Estimates, from a fitted model

# ML-estimated band gap [electronvolts]; ML-estimated formation enthalpy [eV/atom]; ML-estimated thermal conductivity [W/(m K)]; ML-estimated melting point [K]; ML-estimated modulus of compression [GPa]
Nd2SiSe5: 1.8, -1.58, 0.97, 1532, 59
BrFeSe: 1.4, -0.55, 3.33, 886, 20.8
PdS2Br6: 1.8, -0.28, 1.48, 435, 11.2
K2RuO3: 0.68, -1.53, 2.41, 1157, 50
KGdCdS3: 3.4, -1.66, 1.47, 1434, 36.2
Ho0.85La0.15ClO: 5.7, -3.48, 2.30, 1739, 89
Nd0.94Gd0.06BiO3 (C2/c): 2.9, -2.50, 1.17, 1636, 89
Rb9In13Se24: 2.3, -1.00, 0.93, 1081, 19.8
Li4CaCu2Te5O20: 2.8, -1.58, 2.94, 1223, 93
Mg2WSeO7: 4.5, -2.22, 1.91, 1286, 63
Cu0.97Na0.03SbSe2 (Pnma): 1.0, -0.26, 1.42, 797, 41.9
Sb2HgAs7O15: 3.1, -1.32, 1.23, 760, 28.5
Zn0.9Be0.1Te: 2.5, -0.59, 5.3, 1405, 53
Cd0.04Ga0.96Sb0.95Te0.05: 0.73, -0.21, 9.9, 930, 55
Ga3P2N (Cc): 2.0, -0.51, 19.9, 1593, 115
Cu1.222Ga5.187Se6.751Cl0.84: 1.9, -0.76, 2.00, 1259, 46.3